A fitted model's guesses for known or invented materials (not simulated directly).

When La6Mg6Te3C9N20 in R-3c is calculated with ML-r²SCAN+rVV10, the hole DOS effective mass is 4 m0.